Estimated by a model fitted to DFT

Task: estimate the ML-predicted r2SCAN+rVV10 result for Lu2Ti2O7 (100) covered by TaC (100) (remark: this method failed a lab check: work of separation).
Answer: work of separation 1.25 J m-2

Task: estimate the ML-predicted r2SCAN+rVV10 result for RbTmO2 (10-11) covered by K2SiF6 (110).
Answer: work of separation 0.34 J m-2

Q: What does ML-predicted r2SCAN+rVV10 give for Si3Ge (112) [diamond structure (110)] covered by cubic La (100) (remark: this method failed a lab check: work of separation)?
A: The work of separation is 2.8 J m-2.

Task: estimate the ML-predicted r2SCAN+rVV10 result for F-43m ScNiSb(110) on F-43m LiAlSi(110).
Answer: work of separation 2.3 J m-2